Surrogate-model predictions for known or invented materials

ML-r2SCAN run on triclinic K₃Gd₂BiMo₆O₂₄ (P1), T = 300 K finished: median group velocity of heat-carrying phonons = 1.80 km s⁻¹
ML-r2SCAN run on Ag2GaCrO4 (P-3m1), at 300 K finished: median group velocity of heat-carrying phonons = 3.73 km s⁻¹
ML-r2SCAN run on orthorhombic ordered Ba₁.₈Sr₁.₂B₂P₄ (Pnnm), T = 300 K finished: median group velocity of heat-carrying phonons = 2.16 km s⁻¹
ML-r2SCAN run on tetragonal LiBeP (lithium beryllium phosphide) (P4/nmm), T = 300 K finished: median group velocity of heat-carrying phonons = 4.34 km s⁻¹